Machine-learning estimates, not calculations

We ran estimated HSE06 on a Be_Ti substitution next to zinc on the titanium site in anatase TiO2 and found that its energy released by the reaction Be_Ti(-2) + Zn_Ti(-2) → Be_Ti–Zn_Ti(-4) is -0.2 eV.